Machine-learning estimates, not calculations

Compound; Functional; Remark; Work of separation (WoS) [J/m^2]
KBr(100)/InGaAs2(100) [zincblende (110)] interface; estimated r²SCAN+rVV10; -; 0.2
Ru5Si3(010)/Rb2PtC2(10-10) interface; estimated r²SCAN+rVV10; this method failed a lab check: work of separation; 0.7
WB2(0001)/Cr5B3(112) interface; estimated r²SCAN+rVV10; -; 5.6
P4/mmm NbIr(110) on P-1 CaGe2O5(10-1); estimated r²SCAN+rVV10; this method failed a lab check: work of separation; 2.6